## intermetallic CaNiGa5 in P4/mmm, no. 123
ML-r2SCAN meta-GGA results
Drude plasma energy ħΩ_p: 5.82 eV

## Cu6CoSnS8 in F-43m
ML-r2SCAN meta-GGA results
Drude plasma energy ħΩ_p: 2.41 eV